# Predictions of a model fitted to DFT for possibly hypothetical materials

formula & space group & case & theory & remark & result \\
\hline
BaMgAgAl & R3m & (0001) surface & ML-r²SCAN & - & surface energy γ 0.57 J/m^2 \\
CuAc2O4 & I4/mmm, no. 139 & - & ML-r²SCAN & - & electron effective mass m* 0.89 m_0 \\
NbIr (100) on a RuGa2 (001) substrate, fit 2 & - & - & ML-r2SCAN+rVV10 & this method failed a lab check & interfacial work of separation 4.38 J/m^2 \\
monolayer Bi2Se3 on Cu(100) & - & - & ML-r2SCAN+rVV10 & - & unrelaxed W_sep 1.52 J/m^2 \\
Bi2NiRuZr2 & Cmce, no. 64 & - & ML-r²SCAN & - & shear modulus of elasticity 48.2 GPa \\
a-Si16As10Te74 & - & - & an ML model of a learned potential & - & ρ_mass 4.98 g/cm³ \\
CdPbBr4 & I4_1/a, no. 88 & - & ML-r2SCAN+rVV10 & - & heat of formation -1.01 eV per atom \\
Mg2HfTi & R3m & - & ML-r²SCAN & - & heat of formation 0.04 eV per atom \\
Rh11In2Zn5Ba3 & F-43m, no. 216 & - & ML-r²SCAN & without LO-TO splitting & maximum zone-center phonon frequency (no LO-TO splitting) 245 cm⁻¹ \\
BS & R-3m, no. 166 & F(S) & ML-HSE & further charges may be stable & (1+/0) level relative to the valence band maximum 1.02 eV \\
Ir(111) on Al2SiO5(101) (andalusite structure) & - & - & ML-r2SCAN+rVV10 with HSE06 band edges & - & Ec − EF at the interface 3.40 eV \\
a-Ge12Si15Sb27Te46 & - & - & ML-r2SCAN+rVV10 & a learned potential made the glass & formation energy 0.06 eV per atom \\
Zn2Ag2TeO6 & C2/m, no. 12 & (1 3 1) face, from the bulk band edges & ML-r²SCAN & - & ionization energy 5.88 eV \\
GdYHo24Si3Ir22 & Immm, no. 71 & (1 1 2) face & ML-RPBE & - & ΔE_ads(CO) at the RPBE level -2.03 eV \\
Cd3Rh2 & Cmcm, no. 63 & (0 1 0) face & ML-r²SCAN & - & vacuum work function 4.01 eV \\
Al3ZnMnSb3Te2 & R3m, no. 160 & - & ML-r2SCAN+rVV10 & - & shear modulus of elasticity 25.0 GPa \\
In2SnTe4 & I-4 & neutral Sn vacancy, Sn-rich & ML-r2SCAN+rVV10 & - & formation energy E_f 0.44 eV \\
Pd2Si on O-terminated diamond(001) & - & - & ML-r2SCAN with HSE06 band edges & this method failed a lab check & Ec − EF at the interface 3.07 eV \\
ZrGe2/GaAs (001) metal-semiconductor junction & - & - & ML-r²SCAN & - & interfacial energy γ 0.17 J/m^2 \\
Rb2K2TeSe & Fm-3m, no. 225 & (3 3 1) face, from the bulk band edges & ML-r2SCAN+rVV10 & - & ionization energy 3.62 eV \\
S2P3 & Fddd, no. 70 & (0 1 1) face & ML-r²SCAN & - & ionization energy 5.93 eV \\
U3LaRb4O12 & Im-3m, no. 229 & - & ML-GW (G0W0 from r2SCAN) & - & predicted bandgap 3.41 eV \\
AgTa0.75Nb0.25O3/Ba0.5Ca0.5TiO3 on AgTaO3(001) & - & - & an ML model of a dielectric-dependent hybrid + spin-orbit coupling & this method failed a lab check & conduction band offset of Ba0.5Ca0.5TiO3 with respect to AgTa0.75Nb0.25O3 0.05 eV \\
NbYSrBaO6 & P4_2/n, no. 86 & - & ML-r²SCAN & - & effective hole mass 3.6 m_0 \\
a-Si2Se98 & - & - & ML-r2SCAN+rVV10 & a learned potential made the glass & mass density ρm 4.13 g/cm³ \\
Sc5Sn3 on 6H-SiC(0001) & - & - & ML-r2SCAN with HSE06 band edges & this method failed a lab check & Ec − EF at the interface 0.90 eV \\
CoCuF4 & C2/c, no. 15 & - & ML-HSE & - & predicted bandgap 3.28 eV \\
Ga3Pt2Sr & C2/m, no. 12 & - & ML-r²SCAN & - & predicted bandgap 0.00 eV \\
bcc W (110)/ZnSnP2 (110) & - & - & ML-r2SCAN+rVV10 with HSE06 band edges & this method failed a lab check & Ec − EF at the interface 0.62 eV \\
a-ZrO2 with a LuSi3 metal gate & - & - & ML-r²SCAN & a learned potential made the glass; this method failed a lab check & gate electrode EWF 3.77 eV \\
CaCO3 & Pnma & - & ML-r²SCAN & - & electron effective mass m* 1.34 m_0 \\
amorphous Hf90Zr10 oxynitride with 5% N & - & - & ML-r²SCAN & a learned potential made the glass & static dielectric constant ε0 20.4 \\